# Output of a DFT surrogate for known or invented materials

## Hf2N4Th (Pnma, orthorhombic), N vacancy defect (v_N)
ML-HSE06 results
remark: further charges may be stable
(0/1-) acceptor level above the valence band: 1.74 eV